Surrogate-model predictions

With surrogate r2SCAN+rVV10, we obtain for a hexagonal AlB2(0001)/tetragonal TiAlN2(001) [rock salt (100)] junction a work of separation of 2.8 J/m².
Calculations on an α-W(110)/proustite Ag3AsS3(11-20) junction with surrogate r2SCAN+rVV10 (remark: this method failed a lab check: work of separation) yield a work of separation of 2.47 J/m².
With surrogate r2SCAN+rVV10, we obtain for Fm-3m VH2(111) on Fm-3m YB12(111) a work of separation of 4.89 J/m².
With surrogate r2SCAN+rVV10, we obtain for a Pu2C3-type Y2C3(110)/hexagonal In2Se3(10-10) junction (remark: this method failed a lab check: work of separation) a work of separation of 2.04 J/m².
Calculations on a rhombohedral Sb(01-15)/monoclinic NbAs2(001) junction with surrogate r2SCAN+rVV10 yield a work of separation of 1.6 J/m².
With surrogate r2SCAN+rVV10, we obtain for a trigonal TiTe2(0001)/cubic Mo3Ga(110) junction a work of separation of 2.02 J/m².
With surrogate r2SCAN+rVV10, we obtain for a γ′-Cu3Al(001)/D03 LaMg3(100) junction a work of separation of 2.18 J/m².
Calculations on a B2 HoRh(100)/cubic GaP(100) junction with surrogate r2SCAN+rVV10 (remark: this method failed a lab check: work of separation) yield a work of separation of 3.53 J/m².
With surrogate r2SCAN+rVV10, we obtain for I41/a BaAu2O4(112) on I41/amd ScVO4(101) a work of separation of 1.4 J/m².
Calculations on a hexagonal NiSb(0001)/tetragonal AgGaSe2(110) junction with surrogate r2SCAN+rVV10 (remark: this method failed a lab check: work of separation) yield a work of separation of 1.75 J/m².
With surrogate r2SCAN+rVV10, we obtain for an α-W(111)/orthorhombic Ru2Si(001) junction a work of separation of 5.6 J/m².
Calculations on an orthorhombic MoP2(111)/trigonal NiTe2(0001) junction with surrogate r2SCAN+rVV10 yield a work of separation of 0.93 J/m².
With surrogate r2SCAN+rVV10, we obtain for I4/mmm TaNi2(001) on R-3m BaTiF6(11-20) (remark: this method failed a lab check: work of separation) a work of separation of 0.64 J/m².
With surrogate r2SCAN+rVV10, we obtain for a hexagonal Pd2Si(10-10)/trigonal SnS2(0001) junction (remark: this method failed a lab check: work of separation) a work of separation of 1 J/m².
With surrogate r2SCAN+rVV10, we obtain for a tetragonal Ir3Si(101)/orthorhombic ScSi(010) junction a work of separation of 3.9 J/m².
With surrogate r2SCAN+rVV10, we obtain for I4/mcm Mo5Si3(110) on P3121 AlAsO4(01-12) (remark: this method failed a lab check: work of separation) a work of separation of 2.3 J/m².
With surrogate r2SCAN+rVV10, we obtain for a tetragonal ZrO2(001)/cubic AgBr(100) junction a work of separation of 0.44 J/m².
With surrogate r2SCAN+rVV10, we obtain for a monoclinic CaGa4O7(110)/cubic CaF2(110) junction a work of separation of 1.33 J/m².
With surrogate r2SCAN+rVV10, we obtain for a bcc Cr(110)/hexagonal Ru(10-11) junction a work of separation of 5.36 J/m².
With surrogate r2SCAN+rVV10, we obtain for an orthorhombic NiGe(101)/cubic FeCo(110) junction a work of separation of 3.68 J/m².
Calculations on Au(111)/ZnWO4(010) with surrogate r2SCAN+rVV10 (remark: this method failed a lab check: a work of adhesion's change between two substrates) yield a work of separation of 0.54 J/m².
With surrogate r2SCAN+rVV10, we obtain for a hexagonal Pt2Ge(10-10)/fcc Pt(100) junction a work of separation of 3.92 J/m².
With surrogate r2SCAN+rVV10, we obtain for a tetragonal TaMoN(001)/tetragonal Nb5Se4(110) junction a work of separation of 1.22 J/m².
Calculations on a hexagonal FeSn(20-21)/cubic AlP(110) junction with surrogate r2SCAN+rVV10 (remark: this method failed a lab check: work of separation) yield a work of separation of 1.16 J/m².
With surrogate r2SCAN+rVV10, we obtain for a fcc Au(111)/hcp Tl(0001) junction a work of separation of 1.54 J/m².
With surrogate r2SCAN+rVV10, we obtain for a cubic PbSe(100)/antiperovskite K3OI(110) junction a work of separation of 0.4 J/m².
Calculations on Pm-3n Mo3Ga(111) on Pm-3m AuZn(111) with surrogate r2SCAN+rVV10 yield a work of separation of 3.39 J/m².
Calculations on a hexagonal Ni3N(10-11)/rhombohedral NiS(10-11) junction with surrogate r2SCAN+rVV10 yield a work of separation of 3.08 J/m².
With surrogate r2SCAN+rVV10, we obtain for P-3m1 SiTe2(0001) on Fm-3m Li2O(111) (remark: this method failed a lab check: work of separation) a work of separation of 0.28 J/m².
Calculations on a tetragonal CuInSe2(103)/layered LiNbO2(0001) junction with surrogate r2SCAN+rVV10 yield a work of separation of 0.87 J/m².
With surrogate r2SCAN+rVV10, we obtain for Ta(110) on Si2N2O(010) (sinoite structure) (remark: this method failed its lab check) a work of separation of 2.91 J/m².
With surrogate r2SCAN+rVV10, we obtain for a cubic RuAl(100)/NiAs-type RhTe(10-10) junction a work of separation of 2.85 J/m².